A fitted model's guesses

We ran ML-r2SCAN+rVV10 on glassy Al<sub>0.66</sub>Zr<sub>0.23</sub>Hf<sub>0.07</sub>Ba<sub>0.04</sub>O<sub>1.07</sub>N<sub>0.38</sub> (remark: a learned potential made the glass) and found that its dens. is 4.5 g/cm^3.
We ran ML-r2SCAN+U on the radium tungsten chloride Ra<sub>2</sub>WCl<sub>8</sub> [C2/m, monoclinic] and found that its hole eff. mass is 8 m₀.
We ran ML-RPBE on the (10-11) Ta<sub>5</sub>C<sub>3</sub>N surface [P6<sub>3</sub>/mcm, hexagonal] and found that its CO adsorption energy using the revised PBE functional of Hammer, Hansen and Nørskov is -2.0 eV.
We ran ML-r2SCAN+rVV10 with HSE06 band edges on the TiS<sub>2</sub>/1L GeSe contact (remark: this method failed a lab check) and found that its n-type Schottky barrier is 1.8 eV.
When ErS on an AlGaAs<sub>2</sub>(110) substrate is calculated with ML-DFT (r2SCAN), the interface energy is 0.3 J m⁻².
When the barium magnesium beryllium selenide BaMg<sub>8</sub>Be<sub>23</sub>Se<sub>32</sub> [P-42m, tetragonal] is calculated with ML-HSEsol, the predicted band gap is 3.4 eV.
We ran ML-r2SCAN+U on the cerium scandium titanium oxide CeSc<sub>16</sub>Ti<sub>7</sub>O<sub>40</sub> [Cc, monoclinic] and found that its electron effective mass is 45 m₀.
When amorphous Si30Te61Se9 is calculated with ML-r2SCAN with HSE06's shift (remark: a learned potential made the glass; this method failed a lab check), the predicted optical band gap E<sub>g</sub> from the Tauc plot is 1.2 eV.
When glassy La<sub>0.39</sub>Zr<sub>0.35</sub>Hf<sub>0.26</sub>O<sub>1.55</sub>N<sub>0.17</sub> is calculated with ML-r2SCAN+rVV10 (remark: a learned potential made the glass), the dens. is 6.8 g/cm^3.
We ran ML-r2SCAN+rVV10 with HSE06 band edges on hexagonal close-packed Os(0001)/hexagonal ZnO(10-10) (remark: this method failed a lab check) and found that its n-type Schottky barrier is 0.2 eV.
We ran ML-DFT (r2SCAN) on Fe<sub>3</sub>Si on an AlGaN<sub>2</sub>(0001) substrate and found that its interface energy is 2.4 J m⁻².
We ran ML-DFT (r2SCAN) on amorphous Hf70Sr15Al15 oxynitride with 75% N (remark: a learned potential made the glass) and found that its static relative permittivity is 21.